Machine-learning estimates, not calculations

| compound | functional | ideal work of separation (W_sep) [J m-2] |
|---|---|---|
| P2₁/c MoO₂(010) on top of P3̄m1 Sc₂C(101̄0) | ML-estimated r²SCAN+rVV10 | 2.64 |